ML estimates for materials that may not exist.

[ML-r2SCAN] RbGdMgWO6 [P21] (remark: without LO-TO splitting): maximum zone-center phonon frequency (no LO-TO splitting) = 850 cm-1
[ML-r2SCAN] C14H9BrN4O [C2/m] (remark: without LO-TO splitting): maximum zone-center phonon frequency (no LO-TO splitting) = 3242 cm-1
[ML-PBE0] Mg8Sc15AlO32 [R-3m] (remark: without LO-TO splitting): maximum zone-center phonon frequency (no LO-TO splitting) = 685 cm-1
[ML-r²SCANh] Ca7S4O19 [C2/m] (remark: without LO-TO splitting): maximum zone-center phonon frequency (no LO-TO splitting) = 1151 cm-1
[ML-r²SCAN+U] MgWO4 [P2/c] (remark: without LO-TO splitting): maximum zone-center phonon frequency (no LO-TO splitting) = 920 cm-1
[ML-r²SCAN+U] V8ZnGeO16 [P1] (remark: without LO-TO splitting): maximum zone-center phonon frequency (no LO-TO splitting) = 723 cm-1
[ML-r2SCAN] BiMgSiS4 [P4/nnc] (remark: without LO-TO splitting): maximum zone-center phonon frequency (no LO-TO splitting) = 549 cm-1
[ML-r2SCAN] K2BaTa2O7 [I4/mmm] (remark: without LO-TO splitting): maximum zone-center phonon frequency (no LO-TO splitting) = 768 cm-1